monoclinic Sc₂Si₄O₁₁ (space group C2, #5), O vacancy by ML-HSE06 hybrid DFT (remark: further charges may be stable) → (1+/0) level relative to the valence band maximum 3.55 eV
tetragonal TbAlP₂ (terbium aluminum phosphide) (space group P4̄m2, #115), Al-site Co by ML-HSE06 hybrid DFT (remark: further charges may be stable; 4f levels left out) → (1+/0) level relative to the valence band maximum 0.01 eV